Estimated by a model fitted to DFT

Task: estimate the ML-predicted HSE06 result for the nearest-neighbour configuration of Ag occupying one Cd site and substitutional Na on the Cd site in zinc-blende CdTe.
Answer: binding energy (positive if they attract) (Fermi level at mid-gap) -0.27 eV

Task: estimate the estimated HSE06 result for Al on C's site next to interstitial F in 3C-SiC (remark: shallow levels aren't counted).
Answer: transition level for +2/+1 relative to the VBM 0.68 eV

Task: estimate the surrogate HSE06 result for the nearest-neighbour pair of substitutional Li on the Hf site and Mg on the Hf sublattice in monoclinic HfO2 (remark: shallow levels aren't counted).
Answer: -3/-5 level, VBM-referenced 2.49 eV

Q: What does ML-estimated HSE06 give for Sb at a Si site next to interstitial K in c-Si?
A: The association energy for Sb_Si(+1) + K_i(+1) + 2 e⁻ → Sb_Si–K_i(0) is -0.12 eV.

Task: estimate the ML-HSE06 result for the N interstitial in the first coordination shell of the C_i defect in α-quartz SiO2 (remark: shallow levels aren't counted).
Answer: -1/-3 level, VBM-referenced 7.1 eV

Q: What does ML-predicted HSE06 give for the Ca_In-V_O complex in bixbyite In2O3?
A: The binding energy at E_F = mid-gap is 1.02 eV.

Q: What does ML-predicted HSE06 give for the nearest-neighbour configuration of B substituting for Al and a single Co interstitial in sapphire (Al2O3)?
A: The Fermi-level-dependent binding energy at mid-gap is 1 eV.

Q: What does ML-predicted HSE06 give for the In_C substitutional defect with one As atom in place of a host C atom as its nearest neighbour in diamond?
A: The reaction energy gain for As_C(+1) + In_C(+1) → As_C–In_C(+2) is -0.5 eV.

Task: estimate the ML-predicted r2SCAN result for Ta_Sc–V_Sc pair in the -1 charge state in bixbyite Sc2O3.
Answer: migration energy 3.41 eV

Q: What does ML-HSE06 give for Fe in place of one W atom next to the Se vacancy in bulk 2H-WSe2 (remark: shallow levels aren't counted)?
A: The transition level above valence band (-1/-2) is 1.07 eV.

Q: What does estimated HSE06 give for a complex of magnesium at a molybdenum site and oxygen in place of one sulfur atom in 2H-MoS2?
A: The energy lowering upon pairing, Mg_Mo(-3) + O_S(0) → Mg_Mo–O_S(-3) is 0.49 eV.

Task: estimate the ML-predicted HSE06 result for substitutional N on the B sublattice next to a missing N atom in hexagonal BN.
Answer: binding energy in the neutral charge state 2.97 eV

Q: What does ML-estimated HSE06 give for a complex of a W atom occupying an Y site and an Y atom occupying an O site in C-type Y2O3?
A: The fixed-charge binding energy for W_Y(+1) + Y_O(0) → W_Y–Y_O(+1) is 2.21 eV.

Q: What does ML-estimated HSE06 give for the Mn-on-Ti substitution directly beside interstitial C in anatase TiO2 (space group I41/amd) (remark: shallow levels aren't counted)?
A: The +6/+5 thermodynamic level (from VBM) is 0.39 eV.

Q: What does surrogate HSE06 give for Se on P's site next to interstitial Na in 3C-GaP (remark: shallow levels aren't counted)?
A: The position of the +2/0 level above the VBM is 2.09 eV.

Task: estimate the ML-HSE06 result for Al substituting for Si and the Ta-on-Si substitution on neighbouring sites in β-Si3N4.
Answer: binding energy (positive if they attract) (between neutral defects) 3.88 eV

Q: What does ML-HSE06 give for one B atom in place of a host Mg atom adjacent to substitutional P on the O site in rock-salt MgO (remark: shallow levels aren't counted)?
A: The ε(0/-2) measured down from the conduction band edge is 0.2 eV.

Task: estimate the surrogate HSE06 result for interstitial He atoms with charge 0 in ZrO2 (space group P42/nmc) (tetragonal).
Answer: migration barrier 1.19 eV

Q: What does surrogate r2SCAN give for interstitially diffusing S with charge 0 in HfSiO4 (zircon-type)?
A: The activation energy for migration is 0.52 eV.

Task: estimate the estimated HSE06 result for the Nb-on-Si substitution adjacent to one Y atom in place of a host Si atom in orthorhombic Si2N2O.
Answer: binding energy of the pair in charge state -2 -0.33 eV

Task: estimate the surrogate HSE06 result for Ta on Zn's site next to a vacancy of S in zinc-blende ZnS (space group F-43m).
Answer: binding energy (positive if they attract) (Ta_Zn(-1) + v_S(0) → Ta_Zn–v_S(-1)) 1.82 eV

Q: What does ML-estimated HSE06 give for a nearest-neighbor pair of a La_Ge substitution and Al at a Ge site in rutile GeO2?
A: The complex binding energy for total charge +1 is 1.11 eV.

Task: estimate the ML-predicted r2SCAN result for Hf on interstitial sites in the +4 charge state in BAs (space group F-43m) (zinc-blende).
Answer: migration barrier 2.7 eV

Task: estimate the ML-HSE06 result for substitutional Hf on the Ga sublattice paired with an extra, interstitial Mn atom in ZB GaAs.
Answer: binding energy when E_F lies at the valence band's top -0.46 eV

Task: estimate the ML-predicted r2SCAN result for Pd on the Si site paired with a Si vacancy in CoSi2 (fluorite-type).
Answer: migration enthalpy 1.79 eV

Task: estimate the estimated HSE06 result for Ca on Ga's site next to W on Ga's site in β-Ga2O3.
Answer: energy released by the reaction Ca_Ga(-1) + W_Ga(+3) → Ca_Ga–W_Ga(+2) 1.33 eV

Q: What does ML-r2SCAN give for Cr interstitial in the +1 charge state in ZnSe (zinc-blende)?
A: The rate-limiting migration barrier is 0.42 eV.

Task: estimate the surrogate r2SCAN result for B substituting N and migrating via a N vacancy in TaN (WC-type).
Answer: migration enthalpy 4.52 eV

Task: estimate the ML-estimated HSE06 result for a complex of one Cl atom in place of a host As atom and P at a site normally held by As at nearest-neighbour separation in zinc-blende AlAs (remark: shallow levels aren't counted).
Answer: location of ε(+1/0) above the valence band edge 1.33 eV

Q: What does ML-predicted HSE06 give for a vacancy of Al next to a vacancy of Al in wurtzite AlN?
A: The neutral-state association energy is 0.84 eV.

Q: What does estimated HSE06 give for substitutional K on the Zn sublattice beside Cu in place of one Zn atom in wurtzite ZnO?
A: The equilibrium binding energy at the valence band's top is 0.37 eV.

Task: estimate the estimated r2SCAN result for interstitial B atoms in the +3 charge state in SiGe (space group F-43m) (ordered zinc-blende).
Answer: diffusion barrier 0.61 eV